Values estimated by a neural network for materials that may not exist.

Task: estimate the ML-DFT-r2SCAN result for GaMo3Se3 in No. 28.
Answer: sunlight absorbed by an opaque piece 58 %

Task: estimate the ML-DFT-r2SCAN result for LaPd4Pb3 in No. 166.
Answer: sunlight absorbed by an opaque piece 40 %

Q: What does ML-DFT-r2SCAN give for Ba2Rh2Ga3 in No. 14?
A: The sunlight absorbed by an opaque piece is 46 %.

Task: estimate the ML-DFT-r2SCAN result for Ce2Zn3In in No. 8.
Answer: sunlight absorbed by an opaque piece 43 %

Q: What does ML-DFT-r2SCAN give for TaTiCuPd3Pt in Pmm2?
A: The sunlight absorbed by an opaque piece is 46 %.

Task: estimate the ML-DFT-r2SCAN result for MgAg3Si7 in No. 156.
Answer: sunlight absorbed by an opaque piece 52 %

Q: What does ML-r2SCAN+rVV10 give for CsLiV2Cu2Se6 in No. 6?
A: The sunlight absorbed by an opaque piece is 72 %.

Q: What does ML-DFT-r2SCAN give for ZnV6S8 in No. 147?
A: The sunlight absorbed by an opaque piece is 63 %.